{"compound": "CoLaBaCl6", "space_group": "Pm, #6", "method": "ML-r²SCAN+U+rVV10", "remark": "without LO-TO splitting", "highest optical phonon frequency at Γ [1/cm]": 293}
{"compound": "SnNi6Cs12", "space_group": "Im-3, #204", "method": "ML-r2SCAN meta-GGA", "shear modulus [GPa]": 4.70}
{"compound": "ZrHfCa3O7", "space_group": "P21, #4", "system": "V_O^0 center, O-rich", "method": "ML-r2SCAN meta-GGA", "ΔEf [eV]": 6.98}
{"compound": "O dissolved in Mo at 650 K", "method": "ML-r2SCAN meta-GGA", "grain-boundary segregation free energy ΔG_seg [eV]": -2.67}